Rough figures, taken from calculations and perturbed at random

crystal  space group  system  functional  result
wurtzite gallium nitride  -  Cd_Ga-In_Ga  approximate DFT-HSE06  transition level above valence band (0/-1) 0.77 eV
HfO2  Pca21  C on O's site next to Ti on Hf's site  approximate DFT-HSE06  transition level above valence band (-2/-3) 4.55 eV